formula; symmetry; system; theory; remark; result
CdAs2 (100)/AlInAs2 (001) [zincblende (100)]; -; -; ML-r2SCAN+rVV10 with HSE06 band edges; -; valence band offset (CdAs2 relative to AlInAs2) 0.01 eV
BL VNi2Te3; -; -; ML-r2SCAN+rVV10; this method failed a lab check; work of separation W_sep 0.357 J m⁻²
In (001)/orthorhombic GeS2 (010) interface; -; -; ML-r2SCAN+rVV10 with HSE06 band edges; this method failed a lab check; electron Schottky barrier 0.37 eV
AlSb0.5625As0.4375/In0.875Al0.125As0.625Sb0.375 heterostructure, (001) orientation, at the in-plane lattice constant of InP; -; -; ML-HSE06+SOC; this method failed a lab check; valence band offset (AlAs0.4375Sb0.5625 relative to In0.875Al0.125As0.625Sb0.375) -0.50 eV
Sc4TaNb3O16; C2/m; at 300 K; ML-DFT (r2SCAN); -; isotopically pure lattice thermal conductivity 4.9 W/m-K
amorphous germanium-arsenic-tellurium (31 at.% Ge, 9 at.% As and 60 at.% Te); -; -; ML-r2SCAN+rVV10; a learned potential made the glass; Young's modulus 22.3 GPa
GaSF; Cmmm; -; ML-hybrid DFT (HSE06); -; predicted bandgap 3.43 eV
Ca3Y4P3Pd33Pt2; P4/mmm; neutral P vacancy, P-rich; ML-DFT (r2SCAN); -; defect formation energy 3.21 eV
Cd(SH)I; Pmn21; -; ML-r2SCAN+rVV10; -; me* 0.272 m_e
Zr3Tl/amorphous HfSiO4; -; -; ML-DFT (r2SCAN); a learned potential made the glass; work of separation with slabs frozen at the interface geometry 1.51 J m⁻²
LaYPt6(112) surface; P4/mmm; -; ML-DFT (r2SCAN); -; electron work function 3.99 eV
PrAuSb2; P4/nmm; -; ML-DFT (r2SCAN); -; K0 74 GPa
LiSrPaMoO6(20-1) surface; P21/m; -; ML-DFT (r2SCAN); -; valence band maximum below the vacuum level 3.17 eV
In2AsP (001) contacted by Mg; -; -; ML-DFT (r2SCAN); -; interface energy -0.44 J m⁻²
TaMo2Se4Cu2; R3m; -; ML-r2SCAN+rVV10; -; formation energy per atom -0.47 eV per atom
amorphous Co59Fe32La9; -; -; ML-DFT (r2SCAN); a learned potential made the glass; mass density ρm 7.95 g/cm³
MgAlF5; Immm; -; ML-DFT (r2SCAN); without LO-TO splitting; maximum zone-center phonon frequency (no LO-TO splitting) 707 cm^-1
TiTa3Si2(010) surface; Fmm2; -; ML-DFT (r2SCAN); -; specific surface energy 2.87 J m⁻²
HgZnS2; Cm; -; ML-DFT (r2SCAN); -; formation energy per atom -0.58 eV per atom
Hf7TaC8; Fm-3m; -; ML-PBEsol+SOC; -; electrical resistivity at 300 K 15.1 μΩ-cm
RbSmO2 (10-14)/tetragonal BaTiO3 (100); -; -; ML-r2SCAN+rVV10 with HSE06 band edges; 4f levels left out; valence band offset (RbSmO2 relative to BaTiO3) -0.33 eV
FeBr3; P312; at 300 K; ML-r2SCAN+U+rVV10; -; isotopically pure lattice thermal conductivity 1.96 W/m-K
NiAl (110) on a ZrSiO4 (101) (zircon type) substrate; -; -; ML-r2SCAN+rVV10; this method failed a lab check; W_sep 1.28 J m⁻²
C16H10O4; C2; -; ML-r2SCAN+rVV10; -; predicted bandgap 2.49 eV
SiGe (100) contacted by NbN; -; -; ML-r2SCAN with HSE06 band edges; this method failed a lab check; electron Schottky barrier 0.86 eV
Sc2GeSi; Fm-3m; -; ML-DFT-PBEsol; -; electrical resistivity at 300 K 22.5 μΩ-cm
PbFe2O5(110) surface; Cmcm; -; ML-r2SCAN+rVV10; -; valence band maximum below the vacuum level 6.06 eV
Mg3CrO6; I4/mmm; -; ML-r2SCAN+rVV10; -; predicted bandgap 0.63 eV
ZrO(NO3)2; P21/m; at 300 K; ML-DFT (r2SCAN); -; isotopically pure lattice thermal conductivity 1.09 W/m-K
amorphous (Si0.83Hf0.17)O2; -; -; ML-r2SCAN+rVV10; a learned potential made the glass; mass density ρm 3.19 g/cm³
Cu2MgGa2Si3O12; P1; -; ML-DFT (r2SCAN); -; modulus of elasticity in shear 57 GPa
In0.3125Ga0.6875As0.75P0.25/In0.1875Al0.8125As0.4375P0.5625 heterostructure, (001) orientation, at the in-plane lattice constant of In0.1875Al0.8125P; -; -; ML-HSE06+SOC; this method failed a lab check; conduction band offset (In0.1875Al0.8125As0.4375P0.5625 relative to In0.3125Ga0.6875As0.75P0.25) 0.00 eV